Fr2HCl (R-3m) | ML-r²SCAN+rVV10 shifted to the HSE06 gap | refractive index perpendicular to the c axis at 589 nm 1.7